Approximate values from a learned model for materials that may not exist (not first-principles results).

ML-r²SCAN+rVV10 run on film of F-43m InP (110) on Fd-3m ZnGa2O4 (100) (remark: this method failed a lab check) finished: work of separation = 1.7 J/m²
ML-r2SCAN run on CoTiNb2O8 in C2, (001) surface, from the bulk band edges finished: ionization energy = 6.6 eV
ML-HSE06 run on amorphous Si0.6Sr0.21Ti0.19O1.302N0.325 (remark: a learned potential made the glass) finished: estimated gap with tail states = 3.5 eV
ML-HSE06 run on NiSnSi in P213 finished: estimated band gap = 0.0 eV
ML-r2SCAN run on Li2CdSnSe3S in Cm finished: estimated band gap = 1.8 eV
ML-r²SCAN+rVV10 with HSE06 band edges run on ordered CdTe0.75S0.25 in Pmn2_1, Cl incorporated on the S sublattice (remark: further charges may be stable) finished: transition level above valence band (0/-1) = 1.7 eV
ML-r²SCAN+U run on CrSiF6 in P-1 finished: estimated band gap = 2.1 eV
ML-r²SCAN+rVV10 run on Nb (110) in contact with ilmenite-type MgTiO3 (10−14) (remark: this method failed a lab check) finished: work of separation = 1.9 J/m²
an ML model of the study of adsorption in HSE06 (starting from r²SCAN's structures) run on Ca4C3S in P-1, (1 0 -1) slab finished: adsorption energy of H by HSE06 = -0.5 eV
ML-r²SCAN+rVV10 with HSE06 band edges run on Zn3BeSe4 in P-43m, Be-on-Zn antisite defect, in the growth that favours it most (remark: further charges may be stable) finished: formation energy with Fermi level in mid gap = 0.0 eV
an ML model of the study of adsorption in HSE06 (starting from r²SCAN's structures) run on BaAg3In in I4mm, (1 1 0) slab finished: adsorption energy of NH3 by HSE06 = -0.6 eV
ML-r2SCAN run on Sr5TaN5 in C222 finished: estimated band gap = 1.3 eV